Values estimated by a neural network for known or invented materials (not first-principles results)

ML-DFT-r2SCAN run on non-crystalline 49ZrO2-20La2O3-21.9HfO2-9Ta2O5 (mol%) (remark: a learned potential made the glass) finished: static relative permittivity = 23.0
ML-DFT-r2SCAN run on non-crystalline Si0.73Al0.27O0.992N0.582 (remark: a learned potential made the glass) finished: static relative permittivity = 6.68
ML-DFT-r2SCAN run on non-crystalline Si0.89Y0.06Al0.05O1.775N0.113 (remark: a learned potential made the glass) finished: static relative permittivity = 4.77
ML-DFT-r2SCAN run on amorphous Ni67Sr17B10Zr6 oxide (remark: a learned potential made the glass) finished: static relative permittivity = 12.2
ML-DFT-r2SCAN run on non-crystalline 56.8Ta2O5-23.4Al2O3-19.8BaO (mol%) (remark: a learned potential made the glass) finished: static relative permittivity = 14.5
ML-DFT-r2SCAN run on non-crystalline 91.9GeO2-5.9Lu2O3-2.2La2O3 (mol%) (remark: a learned potential made the glass) finished: static relative permittivity = 8.1
ML-DFT-r2SCAN run on amorphous Al48Hf40Si12 oxide (remark: a learned potential made the glass) finished: static relative permittivity = 11.8
ML-DFT-r2SCAN run on amorphous Zr70W25Sr5 oxide (remark: a learned potential made the glass) finished: static relative permittivity = 18.9
ML-DFT-r2SCAN run on amorphous Co83Al17 oxynitride with 12% N (remark: a learned potential made the glass) finished: static relative permittivity = 12.8
ML-DFT-r2SCAN run on non-crystalline 41.8Ta2O5-35.5HfO2-12.8SiO2-9.9ZrO2 (mol%) (remark: a learned potential made the glass) finished: static relative permittivity = 16.4
ML-DFT-r2SCAN run on non-crystalline 43.4SnO2-20.5In2O3-36.1ZnO (mol%) (remark: a learned potential made the glass) finished: static relative permittivity = 15.3
ML-DFT-r2SCAN run on non-crystalline 88.8SiO2-7Ta2O5-4.3ZrO2 (mol%) (remark: a learned potential made the glass) finished: static relative permittivity = 5.03